These calculated values have been blurred a little, so none is exact.

Within the approximate HSE06 approximation, the Eb (energy cost of separating the pair) for neutral pair from neutral constituents for the Ge–F complex (Ge_Si–F_O) in alpha-quartz silicon dioxide (remark: the host may rearrange around F_O(0)) takes the value about 1.9 eV.
Checked the approximate HSE06 Eb (energy cost of separating the pair) for neutral pair from neutral constituents for C on O's site next to interstitial H in α-quartz SiO2 (P3221) and got 5.19 eV.
When the Ta–N complex (Ta_Mo–N_S) in 2H-molybdenum disulphide (P6_3/mmc) is treated with approximate HSE06, the Eb (energy cost of separating the pair) for neutral pair from neutral constituents is about 0.33 eV.
Note on the Mg–Be complex (Mg_Si–Be_Si) in 4H-silicon carbide: Eb (energy cost of separating the pair) for neutral pair from neutral constituents with approximate HSE06 is 0.59 eV.
Going by approximate HSE06, the Eb (energy cost of separating the pair) for neutral pair from neutral constituents for the Hf–F complex (Hf_La–F_O) in hexagonal lanthana (P-3m1) (remark: a level of F_O(0) may be missing; a level of Hf_La(0) may be missing) should be 0.8 eV.
Modelling La on Zr's site next to W on Hf's site in HfZrO4 (Pc, an ordered alloy) with approximate HSE06, one finds that the Eb (energy cost of separating the pair) for neutral pair from neutral constituents is 3.2 eV.
For the Eb (energy cost of separating the pair) for neutral pair from neutral constituents of the Hf–Ca complex (Hf_Zr–Ca_Zr) in monoclinic zirconium dioxide (remark: the host may rearrange around Ca_Zr–Hf_Zr(0); the host may rearrange around Ca_Zr(0)), approximate HSE06 yields 0.11 eV.
Based on approximate HSE06, the Eb (energy cost of separating the pair) for neutral pair from neutral constituents for the Si–As complex (Si_Ga–As_Ga) in zinc-blende gallium(III) arsenide (F-43m) is estimated at about -0.61 eV.
The Eb (energy cost of separating the pair) for neutral pair from neutral constituents for W on In's site next to Zr on In's site in bixbyite In2O3 (Ia-3), according to approximate HSE06, is about -0.44 eV.
Result for the P–N complex (P_S–N_S) in 2H-molybdenum disulphide, approximate HSE06 level, Eb (energy cost of separating the pair) for neutral pair from neutral constituents: 0.6 eV.
Turning to Hf on Al's site next to Li on Al's site in wurtzite AlN (P63mc), the approximate HSE06 Eb (energy cost of separating the pair) for neutral pair from neutral constituents amounts to about 4.49 eV.
Note that the approximate HSE06 Eb (energy cost of separating the pair) for neutral pair from neutral constituents for the O–B complex (O_N–B_Ga) in wurtzite gallium(III) nitride is about 0.71 eV.
The approximate HSE06 number for the Eb (energy cost of separating the pair) for neutral pair from neutral constituents of Na on Zn's site next to interstitial Zn in wurtzite ZnO (P63mc) (remark: Na_Zn–Zn_i(+1) has rearranged away from the named sites; a level of Na_Zn may be missing) is 5.1 eV.
Question: For the Ni–Sn complex (Ni_i–Sn_Si) in diamond cubic silicon (Fd-3m) (remark: Sn_Si–Ni_i(0) is lower with its parts further apart), what is the Eb (energy cost of separating the pair) for neutral pair from neutral constituents in approximate HSE06? Answer: 0.27 eV.
The entry for the Mg–Cl complex (Mg_Ga–Cl_O) in monoclinic gallium(III) oxide records the approximate HSE06 Eb (energy cost of separating the pair) for neutral pair from neutral constituents as 3.5 eV.
Modelling the Mg–Be complex (Mg_In–Be_In) in zinc-blende indium(III) phosphide (F-43m) with approximate HSE06, one finds that the Eb (energy cost of separating the pair) for neutral pair from neutral constituents is about 0.29 eV.
[approximate HSE06] The Eb (energy cost of separating the pair) for neutral pair from neutral constituents for interstitial H next to interstitial H in zinc-blende CdTe (F-43m) is about 3.26 eV.
